Surrogate-model predictions for possibly hypothetical materials:

When YFe2Co5B2 [Cmmm] is calculated with ML-r²SCAN, the modulus of rigidity (G) is 101 GPa.
When Hf3Ni2Sc [I-43m] is calculated with ML-r²SCAN, the E_form is -0.3 eV per atom.